C12H10N2S2Sn in P-1 by ML-r²SCAN+rVV10 -> hole mass 5.8 m_e
CuMnNdTe3 in Cmcm, carriers: holes by ML-HSE06 with spin-orbit coupling where it matters, averaged at 300 K, over all directions -> mean hole mass in HSE06 0.44 mₑ
gamma0-lithium zinc orthosilicate by ML-r2SCAN -> hole mass 5.2 m_e
CuLa3Se7Si in P6_3 by ML-r²SCAN+rVV10, without spin-orbit coupling, averaged at 300 K, over all directions -> mean hole mass 1.38 mₑ